Surrogate-model predictions

Fm-3m Cu(111) on a C2/c SnNb2O6(001) substrate by ML-estimated r²SCAN+rVV10 (remark: this method failed a lab check: work of separation) -> work of separation 0.89 J/m²
I4/mcm Co2B(101) on a Fm-3m ZrC(100) substrate by ML-estimated r²SCAN+rVV10 -> work of separation 3.51 J/m²
SnO2(101) covered by Os(0001) by ML-estimated r²SCAN+rVV10 (remark: this method failed a lab check: a work of adhesion's change between two substrates) -> work of separation 2.5 J/m²
Im-3m Ta(110) on a P6_3/mmc SrAgP(10-10) substrate by ML-estimated r²SCAN+rVV10 (remark: this method failed a lab check: work of separation) -> work of separation 2.28 J/m²
Sn-terminated Ti2SnC(0001) covered by Zr(0001) by ML-estimated r²SCAN+rVV10 (remark: this method has passed no lab check, and failed one on pairs that react) -> work of separation 3.42 J/m²
R-3c LaAlO3(01-12) on a Pbcn Rh2O3(100) substrate by ML-estimated r²SCAN+rVV10 -> work of separation 2.03 J/m²
Fd-3m MgCu2(100) on a Fd-3m ScNi2(100) substrate by ML-estimated r²SCAN+rVV10 -> work of separation 4.09 J/m²
Pm-3m ZrRu(100) on a P4/nmm LaSF(001) substrate by ML-estimated r²SCAN+rVV10 (remark: this method failed a lab check: work of separation) -> work of separation 2.15 J/m²